Surrogate-model predictions

When W on Hf's site next to interstitial H in HfO2 [Pca21] is calculated with estimated DFT-HSE06 (remark: shallow levels aren't counted), the transition level above valence band (0/-1) is 4.15 eV.
We ran surrogate DFT-HSE06 on the Li_Al–Na_Al pair in α-Al₂O₃ (remark: shallow levels aren't counted) and found that its transition level above valence band (0/-1) is 1.55 eV.